Estimates, from a fitted model

# ML-estimated Debye temperature [kelvin]; ML-estimated formation energy [eV/atom]; ML-estimated thermal conductivity λ [W m⁻¹ K⁻¹]; ML-estimated volume per atom [Å³ per atom]
Cd0.68Rh0.32: 231 -0.21 50 19.5
GdHo3S6: 282 -2.34 1.43 22
BeCu0.06Au0.94: 294 -0.17 34.3 12.6
NiP4: 521 -0.31 12.0 15.4
Pt0.94O0.06: 225 0.01 38.6 14.8
NiH7Tl5N2ClO4: 173 -0.64 0.83 15.0
SmTlIn4S8: 234 -0.99 0.80 23
AlCoRuO6: 646 -1.69 10.8 9.6
LuCa2Pd5: 248 -0.81 56 18.5
Ga3CaIn3Cu2Sb8: 223 -0.26 1.38 27
AuRh4Ge12: 313 -0.27 6.8 17.1
La2Lu: 152 -0.06 10.6 35
Y3Ni20As6: 351 -0.48 12.5 13.2
LaCrGe: 240 -0.57 3.08 22
P63/mmc Ga5Ni2: 361 -0.31 44.5 14.9
ZrSiCl: 393 -1.38 9.8 19.3
CrSCl: 296 -1.16 6.5 20
Ce0.15Ta0.85: 198 0.03 12.8 20
BaEu4Cu2Ru4O17: 405 -2.14 2.69 12.1
Sr3Ta2ZnO9: 364 -3.14 2.32 12.9
VGe: 480 -0.34 7.2 14.5
TiMn2Al: 498 -0.39 16.8 14.2
Fm-3m PtPd2Bi: 175 -0.28 15.1 16.7
MnAgSb: 195 -0.08 1.66 21
CaHfNb: 211 0.04 20.0 26
Ibam Nb4Si5Rh2: 487 -0.76 8.8 14.6
Au0.5Pt0.5Sb2: 217 -0.27 1.81 24
Hf0.92Cs0.08AsTe: 247 -0.90 1.88 24
Mo0.95Se0.05: 411 -0.01 47.6 15.6
Te0.97S1.98Se0.02: 176 0.00 1.45 26
PrRu2P2: 354 -1.06 11.7 16.8
P-3m1 Zn2.99Y0.01Sb2: 200 -0.12 2.23 24